According to ML-r²SCAN, Mo3Ga2B4 (Immm, No. 71) has an absorption of a small sphere in water (400 to 700 nm) of 9.2 μm²/μm³.

At the ML-r²SCAN level, Ba2Al6InTe (R-3m, No. 166) shows an absorption of a small sphere in water (400 to 700 nm) of 12.6 μm²/μm³.

According to ML-r²SCAN, SiNi16Mo3Ir (R3m, No. 160) has an absorption of a small sphere in water (400 to 700 nm) of 9.1 μm²/μm³.

At the ML-r²SCAN level, LaO11Pd (C2/m, No. 12) shows an absorption of a small sphere in water (400 to 700 nm) of 5.35 μm²/μm³.

At the ML-r²SCAN level, MnCo2In4 (P4/mmm, No. 123) shows an absorption of a small sphere in water (400 to 700 nm) of 13.6 μm²/μm³.

At the ML-r²SCAN level, HfMoBi (P-62m, No. 189) shows an absorption of a small sphere in water (400 to 700 nm) of 8.13 μm²/μm³.

At the ML-r²SCAN level, La14Co3Pt6 (P3m1, No. 156) shows an absorption of a small sphere in water (400 to 700 nm) of 20.3 μm²/μm³.

According to ML-r²SCAN, Sr3Pt2Al2 (Immm, No. 71) has an absorption of a small sphere in water (400 to 700 nm) of 31.1 μm²/μm³.

According to ML-r²SCAN, Sr5Nb5Ge10Ir2Ru3 (R3m, No. 160) has an absorption of a small sphere in water (400 to 700 nm) of 12.1 μm²/μm³.

According to ML-r²SCAN, LaRh2Zn5 (Immm, No. 71) has an absorption of a small sphere in water (400 to 700 nm) of 20.5 μm²/μm³.

At the ML-r2SCAN+rVV10 level, Sr5Ag2N2 (C2/m, No. 12) shows an absorption of a small sphere in water (400 to 700 nm) of 28.2 μm²/μm³.

At the ML-r2SCAN+rVV10 level, ScNiAg3Bi3 (Pmm2, No. 25) shows an absorption of a small sphere in water (400 to 700 nm) of 13.5 μm²/μm³.

At the ML-r²SCAN level, Ta63NbN64 (Fm-3m) shows an absorption of a small sphere in water (400 to 700 nm) of 15.8 μm²/μm³.

According to ML-r²SCAN, Er4Ni2SiGe4 (C2/m, No. 12) has an absorption of a small sphere in water (400 to 700 nm) of 13.8 μm²/μm³.

At the ML-r²SCAN level, LaFe2B2C (I4/mmm, No. 139) shows an absorption of a small sphere in water (400 to 700 nm) of 15.6 μm²/μm³.

According to ML-r²SCAN, Si22Mo6Ir3Pt2 (C222, No. 21) has an absorption of a small sphere in water (400 to 700 nm) of 5.60 μm²/μm³.

At the ML-r²SCAN level, AuPdPtGa (F-43m, No. 216) shows an absorption of a small sphere in water (400 to 700 nm) of 24.7 μm²/μm³.

At the ML-r²SCAN level, CaNiCuSi (P-6m2, No. 187) shows an absorption of a small sphere in water (400 to 700 nm) of 30.7 μm²/μm³.

At the ML-r²SCAN level, Ca4Nb3InGa3Au (R3m) shows an absorption of a small sphere in water (400 to 700 nm) of 17.1 μm²/μm³.

According to ML-r²SCAN, YPt2Cu (R-3m, No. 166) has an absorption of a small sphere in water (400 to 700 nm) of 14.9 μm²/μm³.

At the ML-r²SCAN level, SrSc4Pd5 (P4/mmm, No. 123) shows an absorption of a small sphere in water (400 to 700 nm) of 31.4 μm²/μm³.

At the ML-r²SCAN level, HoBeGe (P63/mmc) shows an absorption of a small sphere in water (400 to 700 nm) of 14.9 μm²/μm³.

According to ML-r²SCAN, BaSr3Pd (Pm-3m, No. 221) has an absorption of a small sphere in water (400 to 700 nm) of 46.1 μm²/μm³.

According to ML-r²SCAN, La2Ga9Si3 (R-3c, No. 167) has an absorption of a small sphere in water (400 to 700 nm) of 8.82 μm²/μm³.